Machine-learning estimates, not calculations

## wurtzite gallium mononitride [P63mc], Y on the Ga site paired with Mg on the Ga site
ML-estimated HSE06 hybrid DFT results
remark: shallow levels aren't counted
transition level above valence band (0/-1): 0.21 eV